InP/AlAs on Ge(110) by ML-HSE06+SOC (remark: this method failed a lab check) -> conduction-band offset (AlAs minus InP) 0.3 eV
Mg0.9375Zn0.0625S/Al0.8125Ga0.1875As0.5Sb0.5 heterojunction, (001) orientation, at the in-plane lattice constant of AlAs0.8125Sb0.1875 by ML-HSE06+SOC (remark: this method failed a lab check) -> conduction-band offset (Al0.8125Ga0.1875As0.5Sb0.5 minus Zn0.0625Mg0.9375S) -0.1 eV